Predictions of a model fitted to DFT (not simulated directly)

ML-r2SCAN predicts that La4TiAg3Ge7Pt5 in R-3m has a V/N of 20.1 Å³ per atom.
ML-rev-vdW-DF2 predicts that TbIBr2 in C2/m has a V/N of 38.4 Å³ per atom.
ML-r2SCAN predicts that LaSc2Al9 in R-3m has a V/N of 18.9 Å³ per atom.
ML-r2SCAN+rVV10 gives HfMg in P4/mmm a V/N of 21.3 Å³ per atom.
ML-r2SCANh gives Zr3SnO8 in I-42m a V/N of 11.2 Å³ per atom.
ML-r2SCAN predicts that Ca2Ag3Au2Ga in R-3m has a V/N of 20.7 Å³ per atom.
ML-r2SCAN+rVV10 predicts that Sb2OS2 in I-42m has a V/N of 21.8 Å³ per atom.
ML-r2SCAN predicts that Sc3Rh2Sn3 in P6_3/mcm has a V/N of 20.1 Å³ per atom.